Machine-learning estimates for possibly hypothetical materials (not simulated directly)

According to ML-r2SCAN+rVV10, the CaPS₃ bilayer (remark: this method failed a lab check) has a separation energy per unit area of 0.203 J/m^2.
According to ML-r2SCAN and r2SCAN+rVV10, LiSmS₂ in R3̄m has a high-frequency relative permittivity of 5.55.